Estimates for ideal, clean interfaces

* La2BiO2(101) (I4/mmm) on a Pd20Te7(11-20) (R-3) substrate: estimated r2SCAN+rVV10 work of separation W_sep 1.5 J/m2
* P63/mmc Nb2AlC(0001) on Fddd TiSi2(010): estimated r2SCAN+rVV10 work of separation W_sep 4.3 J/m2
* LaH2(110) (Fm-3m) on a Ta2B(001) (I4/mcm) substrate: estimated r2SCAN+rVV10 work of separation W_sep 1.7 J/m2
* CaCN2(01-12) (R-3m) on a CaGe2O5(10-1) (P-1) substrate: estimated r2SCAN+rVV10 work of separation W_sep 0.9 J/m2
* Fd-3m LaRu2(100) on P63/mmc Ta2GaC(0001): estimated r2SCAN+rVV10 work of separation W_sep 4.4 J/m2
* Ta5Si3(110) (I4/mcm) on a Pd(111) (Fm-3m) substrate: estimated r2SCAN+rVV10 work of separation W_sep 4.9 J/m2
* Ag(111) (Fm-3m) on a HfSi2(001) (Cmcm) substrate: estimated r2SCAN+rVV10 work of separation W_sep 2.1 J/m2
* YSe(100) (Fm-3m) on a Ti4O5(001) (I4/m) substrate: estimated r2SCAN+rVV10 work of separation W_sep 1.2 J/m2
* Cr3C(001) (Pnma) on a CdP2(010) (Pna21) substrate: estimated r2SCAN+rVV10 (remark: this method failed a lab check: work of separation) work of separation W_sep 2.4 J/m2
* Ta2Si(211) (I4/mcm) on a Pd(100) (Fm-3m) substrate: estimated r2SCAN+rVV10 work of separation W_sep 4.9 J/m2
* Ti2GaN(0001) (P63/mmc) on a BeF2(10-10) (P3121) substrate: estimated r2SCAN+rVV10 (remark: this method failed a lab check: work of separation) work of separation W_sep 1.5 J/m2
* SiS2(100) (Ibam) on an InGaO3(0001) (P63/mmc) substrate: estimated r2SCAN+rVV10 work of separation W_sep 0.2 J/m2
* Al(001) bonded to C49-type TiSi2(010): estimated r2SCAN+rVV10 (remark: this method has passed no lab check, and failed one on pairs that react) work of separation W_sep 2.7 J/m2
* GaN(100) (F-43m) on a Ba2PbO4(110) (I4/mmm) substrate: estimated r2SCAN+rVV10 work of separation W_sep 2.7 J/m2
* RuAl(110) (Pm-3m) on a PbTi3O7(100) (P21/m) substrate: estimated r2SCAN+rVV10 (remark: this method failed a lab check: work of separation) work of separation W_sep 1.1 J/m2
* GdSb(100) (Fm-3m) on a GaN(10-10) (P63mc) substrate: estimated r2SCAN+rVV10 (remark: this method failed a lab check: work of separation) work of separation W_sep 1.6 J/m2
* Pd7Se4(010) (P21212) on a Ti2InN(0001) (P63/mmc) substrate: estimated r2SCAN+rVV10 work of separation W_sep 4.2 J/m2
* Ca(001) bonded to MoN(0001): estimated r2SCAN+rVV10 (remark: this method has passed no lab check, and failed one on pairs that react) work of separation W_sep 3 J/m2
* P21/c Pd7Se2(001) on I4/mmm TiAl3(001): estimated r2SCAN+rVV10 work of separation W_sep 4.2 J/m2
* LuIr2(110) (Fd-3m) on a Ni(110) (Fm-3m) substrate: estimated r2SCAN+rVV10 work of separation W_sep 3.9 J/m2
* Pm-3m ErMg(111) on P63/mmc Ta2GaC(0001): estimated r2SCAN+rVV10 work of separation W_sep 3.5 J/m2
* W(110) (Im-3m) on a Si3Ge(112) (P-4m2) [diamond structure (110)] substrate: estimated r2SCAN+rVV10 (remark: this method failed a lab check: work of separation) work of separation W_sep 4 J/m2
* Nb3Se4(10-10) (P63/m) on a PtSn(10-10) (P63/mmc) substrate: estimated r2SCAN+rVV10 work of separation W_sep 1.3 J/m2
* In(101) (I4/mmm) on a La4Ti3O12(0001) (R-3) substrate: estimated r2SCAN+rVV10 (remark: this method failed a lab check: work of separation) work of separation W_sep 0.7 J/m2
* K(110) on LaPO4(001) (monazite structure): estimated r2SCAN+rVV10 (remark: this method failed a lab check: a work of adhesion's change between two substrates) work of separation W_sep 0.6 J/m2
* HfN(100) (Fm-3m) on a PrH2(110) (Fm-3m) substrate: estimated r2SCAN+rVV10 work of separation W_sep 1.4 J/m2
* TaB2(10-11) (P6/mmm) on an InSb(110) (F-43m) substrate: estimated r2SCAN+rVV10 (remark: this method failed a lab check: work of separation) work of separation W_sep 1.1 J/m2
* Sr(001) bonded to OsO2(110): estimated r2SCAN+rVV10 (remark: this method has passed no lab check, and failed one on pairs that react) work of separation W_sep 2.8 J/m2
* BaMoO3(111) (Pm-3m) on a LaS(100) (Fm-3m) substrate: estimated r2SCAN+rVV10 work of separation W_sep 1.5 J/m2
* AlF3(0001) (R-3c) on a CdAs2(100) (I4122) substrate: estimated r2SCAN+rVV10 work of separation W_sep 0.8 J/m2
* Fe(110) bonded to ZrSi(210): estimated r2SCAN+rVV10 (remark: this method has passed no lab check, and failed one on pairs that react) work of separation W_sep 3.7 J/m2
* I4/mmm TiGa3(101) on Fm-3m Rh(111): estimated r2SCAN+rVV10 work of separation W_sep 4.4 J/m2